A fitted model's guesses for real and hypothetical materials:

When Ca4P2Te (Cmcm) is calculated with ML-r2SCAN meta-GGA, the elastic shear modulus is 23.7 GPa.
We ran ML-r²SCAN+rVV10 on amorphous Hf0.58B0.42O0.914N0.584 (remark: a learned potential made the glass) and found that its mass density is 7.35 g cm⁻³.
When N incorporated on the P sublattice (NP) in ZnP2 (P2_1/c) is calculated with ML-HSE06 hybrid DFT (remark: further charges may be stable), the (0/−) charge transition level above the VBM is 1.38 eV.
When Immm RbO(011) on Fm-3m CeO2(111) is calculated with ML-r²SCAN+rVV10 with HSE06 band edges, the hole barrier from the film into the substrate is 1.96 eV.
We ran ML-r2SCAN meta-GGA on the (100) facet of Zn3Au5Rb2 (Ibam) and found that its WF is 3.19 eV.
We ran ML-r2SCAN meta-GGA on W5GaB2 (P222_1) and found that its estimated band-gap energy is 0.00 eV.
When the (311) facet of FeTi2Ge2 (P4/mbm) is calculated with ML-r²SCAN+rVV10, the WF is 4.40 eV.
When α-Ti2Se(010) on top of fcc Al(100) is calculated with ML-r²SCAN+rVV10 (remark: this method failed a lab check), the separation work is 2.39 J m⁻².
When tetragonal CaMoO4(101)/cuprite Cu2O(110) is calculated with ML-r²SCAN+rVV10 with HSE06 band edges, the hole barrier from the film into the substrate is -3.10 eV.
When Au4Pd3Sc (Immm) is calculated with ML-r2SCAN meta-GGA, the compression modulus is 156 GPa.
We ran ML-r2SCAN meta-GGA on amorphous (HfO2)0.508(CaO)0.292(P2O5)0.081(ZnO)0.119 (remark: a learned potential made the glass) and found that its ε_s is 13.8.
We ran ML-r2SCAN meta-GGA on W2Sr3O9 (R-3m) and found that its effective mass of electrons is 1.80 mₑ.
When Be2CaSr3SbAs3 (P-1) is calculated with ML-r²SCAN+rVV10, the enthalpy of formation is -1.08 eV/atom.
We ran ML-HSE06 with spin–orbit coupling on a ZnCdSe (25% Zn)/MgSTe (6.25% Te) heterostructure, coherently strained to (110)-oriented GaAs (remark: this method failed a lab check) and found that its hole barrier from the first layer into the second layer is 1.04 eV.
When the (211) surface of RbNd2 (Fd-3m) is calculated with ML-r2SCAN meta-GGA, the WF is 2.46 eV.
When Be2CuBS4 (Pmc2_1) (for T = 300 K) is calculated with ML-r2SCAN meta-GGA, the κ_lat without phonon-isotope scattering is 16.9 W/m·K.
We ran ML-r²SCAN+rVV10 with HSE06 band edges on the Ag(111)/1L-ZrSe2 contact (remark: this method failed a lab check) and found that its n-SBH is 0.21 eV.
We ran an ML model of a learned potential on amorphous Ge22Te46Se32 and found that its mass density is 4.81 g cm⁻³.
When Mo4Mn6Mg3Cs4O26 (P-1) is calculated with ML-HSE06 hybrid DFT, the ε_inf is 3.28.
When the Pd vacancy (VPd) in PdBeCl6 (P1) is calculated with ML-r²SCAN with HSE06 band edges (remark: further charges may be stable), the (0/−) charge transition level above the VBM is 1.53 eV.
When a TiCr2 contact to InP(001) is calculated with ML-r²SCAN with HSE06 band edges (remark: this method failed a lab check), the n-SBH is 0.36 eV.
When Ca2Li (P6_3/mmc) is calculated with ML-PBEsol with spin–orbit coupling, the electron-phonon resistivity at 300 K is 20.5 micro-ohm cm.
We ran ML-r2SCAN meta-GGA on KTlIn2As4O10 (P1) and found that its compression modulus is 36.8 GPa.
We ran ML-HSE06 hybrid DFT on the (11-1) facet of SrBa3Sb2O9 (C2/c) (from the bulk band edges) and found that its E_vac − E_VBM is 5.13 eV.